Surrogate-model predictions

surrogate HSE06 predicts that sulfur in place of one oxygen atom beside substitutional phosphorus on the oxygen sublattice in β-Ga2O3 (remark: shallow levels aren't counted) has a location of ε(+5/+3) above the valence band edge of 1.21 eV.

ML-predicted HSE06 gives Bi on Ge's site next to Mg on Ge's site in zinc-blende SiGe [F-43m] (an ordered alloy) a pair binding energy at total charge -1 of 0.64 eV.

ML-predicted HSE06 predicts that La on the Hf site next to an O atom at an interstitial site in polar orthorhombic HfO2 has a pair binding energy at total charge -3 of 0.37 eV.

estimated HSE06 predicts that the C_O-Li_Al complex in sapphire (Al2O3) (remark: shallow levels aren't counted) has a position of the +2/+1 level above the VBM of 2.4 eV.

ML-estimated HSE06 gives substitutional W on the Zr site and B occupying one Zr site on neighbouring sites in monoclinic ZrO2 a binding energy (positive if they attract) (Fermi level at the conduction band's bottom) of 0.15 eV.

ML-estimated HSE06 gives the Ge_Zr-H_i complex in HfZrO4 [Pc] (an ordered alloy) a binding energy of the complex formed via Ge_Zr(0) + H_i(-1) → Ge_Zr–H_i(-1) of 1.01 eV.

estimated HSE06 predicts that La on Al's site next to Mo on Al's site in wurtzite AlN has a binding energy in the neutral charge state of 0.3 eV.

ML-HSE06 predicts that a Co atom at an interstitial site beside a V_Si vacancy in silicon (remark: shallow levels aren't counted) has a transition level for 0/-1 relative to the VBM of 0.68 eV.

surrogate HSE06 gives F at an O site next to a N interstitial in alpha-quartz SiO2 [P3221] a binding energy associated with F_O(+1) + N_i(+1) → F_O–N_i(+2) of -0.92 eV.

ML-predicted HSE06 predicts that substitutional I on the N site adjacent to Cu at an interstitial site in wurtzite GaN [P63mc] has a pair binding energy (I_N(+2) + Cu_i(+1) → I_N–Cu_i(+3)) of -0.63 eV.

ML-predicted r2SCAN predicts that Cl_Si + V_Si complex, q = +1 in SiC [P63mc] (4H) has an activation energy for migration of 5.49 eV.

ML-predicted HSE06 gives a nearest-neighbor pair of a zinc vacancy and a Sr_Zn substitution in ZnTe [F-43m] a charge-neutral pair binding energy of 0.54 eV.